Calculated results with some random noise added

crystal	space group	system	theory	transition level above valence band (+2/+1) [eV]
InGaZnO4	P2/m	F on O's site next to Li on Zn's site, an ordered alloy	approximate hybrid DFT (HSE06)	0.44